A fitted model's guesses for real and hypothetical materials (not calculations).

* Dy2Be2GeO7 (P-421m): ML-DFT (r2SCAN) Ranganathan–Ostoja-Starzewski anisotropy index 0.08
* NaPdO(AsO4) (C2/c): ML-DFT (r2SCAN) Ranganathan–Ostoja-Starzewski anisotropy index 2.0
* cubic TiHfSi (#215): ML-DFT (r2SCAN) Ranganathan–Ostoja-Starzewski anisotropy index 0.6
* monoclinic YbI3O9 (#14): ML-DFT (r2SCAN) Ranganathan–Ostoja-Starzewski anisotropy index 1.0